Machine-learning estimates, not calculations

Formula	System	Theory	Remark	Transition level above valence band (+2/+1) [eV]
monoclinic HfO2	one Ni atom in place of a host Hf atom next to one N atom in place of a host O atom	ML-predicted HSE06	shallow levels aren't counted	1.73